RbBa2Zr4BrO14 (space group C2/c) | ML-r²SCANh | ε_inf: 3.47
BaSrBiClO3 (space group P4/nmm) | ML-DFT-r2SCAN | ε_inf: 4.49